Neural-network predictions (not first-principles results):

Calculations on Ni2CoScPS3 (P4/nmm) with ML-r²SCAN yield a widest phonon gap of 16 cm-1.
Calculations on SrSnOSe (Pnma) with ML-r2SCAN+rVV10 yield a cohesive energy of 4.6 eV/atom.
Calculations on MgPd2Pt (P4/mmm) with ML-r²SCAN yield an elastic constant (C13) of 144 GPa.
With ML-r²SCAN, we obtain for Rb6Y3Ti3Cu7Te5Br12 (I4/m) a vibrational free energy (298 K) of -59 meV/atom.
With ML-r²SCAN, we obtain for Y2Mg5Al (Amm2) a mean interband ε2 from 800 to 2500 nm of 43.
Calculations on AsS (Cmcm) with ML-r2SCAN+rVV10 yield a cohesive energy of 3.1 eV/atom.
Calculations on SrAg2InGa (I4mm) with ML-r²SCAN yield an interband ε2 (1.25 eV) of 20.
With ML-r2SCAN+U shifted to the HSE06 gap, we obtain for Ti2MnTa2O8(OH) (P21/m) a birefringence at long wavelengths of 0.15.